Estimated by a model fitted to DFT

Formula, Theory, Remark, Work of separation [J/m²]
tetragonal ZnGa2S4(100) covered by hexagonal WC(10-10), ML-estimated r2SCAN+rVV10, this method failed a lab check: work of separation, 0.89
Fd-3m NdMg2(111) on Im-3m Mo(111), ML-estimated r2SCAN+rVV10, -, 3.3
rhombohedral Tl2O(0001) covered by tetragonal MoSi2(110), ML-estimated r2SCAN+rVV10, this method failed a lab check: work of separation, 0.96
CsCl-type TiTc(111) covered by hexagonal NiSb(10-11), ML-estimated r2SCAN+rVV10, -, 3.79
P3112 V6C5(0001) on P63/mmc Al5C3N(0001), ML-estimated r2SCAN+rVV10, this method failed a lab check: work of separation, 2.25
cubic LaMg2(111) covered by NaCl-type HgPo(110), ML-estimated r2SCAN+rVV10, -, 2.46
L12 VRh3(110) covered by 3C-Ag(111), ML-estimated r2SCAN+rVV10, -, 2.73
tetragonal AgGaSe2(101) covered by rutile-type IrO2(101), ML-estimated r2SCAN+rVV10, this method failed a lab check: work of separation, 1.43
tetragonal Zr3Si(110) covered by body-centered cubic W(110), ML-estimated r2SCAN+rVV10, -, 4.61
cubic AlP(110) covered by tetragonal MnF2(100), ML-estimated r2SCAN+rVV10, -, 1.09
Fm-3m Cu(110) on I4/m Nb5Te4(100), ML-estimated r2SCAN+rVV10, -, 0.87
Cmcm DyCl3(001) on Pm-3m SrTiO3(100), ML-estimated r2SCAN+rVV10, -, 0.41